| Compound | Theory | Remark | Young's modulus [GPa] |
|---|---|---|---|
| a-SiB2.226 (density 2.279 g/cm³) | ML-r²SCAN+rVV10 | a learned potential made the glass | 189 |
| a-Zr-Hf-La-O (cation ratio Zr:Hf:La = 48:34:18) | ML-r²SCAN+rVV10 | a learned potential made the glass | 127 |
| a-Al29.8Hf12.2O36N22 | ML-r²SCAN+rVV10 | a learned potential made the glass | 174 |
| amorphous Si61Y28Co11 oxynitride with 25% N | ML-r²SCAN+rVV10 | a learned potential made the glass | 110 |
| a-Ge27.4K16.8O40.7N15.1 | ML-r²SCAN+rVV10 | a learned potential made the glass | 47.2 |
| amorphous indium-gallium-selenium (47 at.% In, 21 at.% Ga and 32 at.% Se) | ML-r²SCAN+rVV10 | a learned potential made the glass | 42.3 |
| amorphous Ti70Ta22Cu8 | ML-r2SCAN meta-GGA | a learned potential made the glass; the modulus is about 15% above a fully relaxed glass's | 93 |
| amorphous Cu92Ti8 oxide | ML-r²SCAN+rVV10 | a learned potential made the glass | 76 |
| nickel-tantalum-silicon amorphous alloy (63 at.% Ni, 19 at.% Ta and 18 at.% Si) | ML-r2SCAN meta-GGA | a learned potential made the glass; the modulus is about 15% above a fully relaxed glass's | 154 |
| amorphous tantalum-phosphorus-selenium (7 at.% Ta, 5 at.% P and 88 at.% Se) | ML-r2SCAN meta-GGA | a learned potential made the glass; the modulus is about 15% above a fully relaxed glass's | 14.3 |
| a-Zr-Al-Ta-O (cation ratio Zr:Al:Ta = 75:22:3) | ML-r²SCAN+rVV10 | a learned potential made the glass | 142 |
| a-B-Si-Al-Sr-O (cation ratio B:Si:Al:Sr = 35:30:20:15) | ML-r²SCAN+rVV10 | a learned potential made the glass | 56 |
| a-Al-Si-Ti-Sc-O (cation ratio Al:Si:Ti:Sc = 41:25:22:12) | ML-r²SCAN+rVV10 | a learned potential made the glass | 111 |
| amorphous AlYLaON (14 at.% Al, 14 at.% Y, 13.1 at.% La, 53.6 at.% O and 5.3 at.% N) | ML-r²SCAN+rVV10 | a learned potential made the glass | 99 |
| amorphous Si59Zr41 oxynitride with 5% N | ML-r²SCAN+rVV10 | a learned potential made the glass | 87 |
| amorphous Sr64Hf36 oxide | ML-r²SCAN+rVV10 | a learned potential made the glass | 71 |